According to ML-r²SCAN, a largely disordered Zr3Zn electrode on amorphous HfO2, interfacial oxygen 4.5 nm⁻² (remark: a learned potential made the glass; this method failed a lab check) has a gate electrode EWF of 3.6 eV. According to ML-r²SCAN, a Zr3Mo electrode on amorphous HfSiO4 (remark: a learned potential made the glass; this method failed a lab check) has a gate electrode EWF of 3.9 eV. At the ML-r²SCAN level, a GaRu electrode on amorphous SiO2 (remark: a learned potential made the glass; this method failed a lab check) shows a gate electrode EWF of 4.2 eV. According to ML-r²SCAN, crystalline CuCaN2 on amorphous ZrO2 with 4.5 O/nm² between them (remark: a learned potential made the glass; this method failed a lab check) has a gate electrode EWF of 4.2 eV. At the ML-r²SCAN level, a crystalline Mo3Be electrode on amorphous HfSiO4, interfacial oxygen 2 nm⁻² (remark: a learned potential made the glass; this method failed a lab check) shows a gate electrode EWF of 4.3 eV. According to ML-r²SCAN, a Mo3La electrode on amorphous HfO2 (remark: a learned potential made the glass; this method failed a lab check) has a gate electrode EWF of 3.3 eV. According to ML-r²SCAN, a Mg3Au electrode on amorphous SiO2 (remark: a learned potential made the glass; this method failed a lab check) has a gate electrode EWF of 3.4 eV. According to ML-r²SCAN, a CrOs electrode on amorphous HfO2 (remark: a learned potential made the glass; this method failed a lab check) has a gate electrode EWF of 4.2 eV. At the ML-r²SCAN level, a crystalline WZrC2 electrode on amorphous HfSiO4, interfacial oxygen 4.5 nm⁻² (remark: a learned potential made the glass; this method failed a lab check) shows a gate electrode EWF of 4.2 eV. At the ML-r²SCAN level, a CdBi electrode on amorphous HfO2 (remark: a learned potential made the glass; this method failed a lab check) shows a gate electrode EWF of 4.1 eV. At the ML-r²SCAN level, a Pd3Ti electrode on amorphous Al2O3 (remark: a learned potential made the glass; this method failed a lab check) shows a gate electrode EWF of 4.5 eV. At the ML-r²SCAN level, a crystalline Ir3Ta electrode on amorphous HfO2 (remark: a learned potential made the glass; this method failed a lab check) shows a gate electrode EWF of 4.5 eV. According to ML-r²SCAN, a crystalline VN electrode on amorphous ZrO2, interfacial oxygen 4.5 nm⁻² (remark: a learned potential made the glass; this method failed a lab check) has a gate electrode EWF of 5.0 eV. At the ML-r²SCAN level, a crystalline Zr3ScN4 electrode on amorphous SiO2 (remark: a learned potential made the glass; this method failed a lab check) shows a gate electrode EWF of 3.1 eV. According to ML-r²SCAN, Mo3Sn on amorphous HfO2 (remark: a learned potential made the glass; this method failed a lab check) has a gate electrode EWF of 4.1 eV. At the ML-r²SCAN level, BeZr on amorphous Al2O3 with 7 O/nm² between them (remark: a learned potential made the glass; this method failed a lab check) shows a gate electrode EWF of 3.6 eV.